Neural-network predictions for known or invented materials.

ML-r2SCAN meta-GGA predicts that MnCa<sub>2</sub>LiP<sub>2</sub>H<sub>7</sub> (P2<sub>1</sub>/m, No. 11) has a crystal density of 2.1 g/cc.